# Estimates from a network trained on simulations for real and hypothetical materials (not simulated directly)

formula  symmetry  functional  remark  result
Fm-3m LiBr(100) on P21/c Ca3WO6(010)  -  ML-r2SCAN+rVV10 with HSE06 band edges  -  valence offset (film less substrate) 0.40 eV
SrSnO3/Ba0.5Sr0.5ZrO3 on SrZr0.5Sn0.5O3(001)  -  an ML model of a dielectric-dependent hybrid+SOC  this method failed a lab check  hole barrier from the first layer into the second -0.18 eV
Li$_4$GaTa$_3$O$_{12}$  R$\bar{3}$, No. 148  ML-DFT-r2SCAN  -  energy of formation -2.56 eV per atom
MgPt$_5$As  P4/mmm, No. 123  ML-DFT-r2SCAN  -  plasma frequency 4.36 eV
P$_{32}$Se$_{25}$S$_{43}$ glass  -  ML-r2SCAN+rVV10  a learned potential made the glass  density 2.80 g/cm³
RbKAsNbO$_6$  Pc, No. 7  ML-DFT-HSE06  -  predicted band gap 3.61 eV
Cs$_4$U$_3$Mo$_3$O$_{20}$  P1, No. 1  ML-r2SCAN and HSE06  -  static permittivity 9.2
Ge$_4$As$_{13}$Te$_{21}$Se$_{62}$ glass  -  ML-DFT-HSE06  a learned potential made the glass  predicted gap without tail states 1.79 eV
Ti$_2$SrO  P$\bar{3}$m1, No. 164  ML-DFT-r2SCAN  -  shear modulus 40.4 GPa
Ga$_3$Ge$_5$Au$_3$  P$\bar{1}$, No. 2  ML-DFT-r2SCAN  without LO-TO splitting  top optical phonon 246 cm⁻¹
LiIn2Se3F  I-4  ML-DFT-r2SCAN  -  electronic permittivity by r2SCAN 5.23
TaB/Si (111), with segregated Al  -  ML-DFT-r2SCAN  -  interface energy 1.65 J/m²